Neural-network predictions for possibly hypothetical materials (not calculations).

1. triclinic C₁₃H₆I₅NO₂ (P-1): ML-r²SCAN+rVV10 conduction-band effective mass 4.7 m_0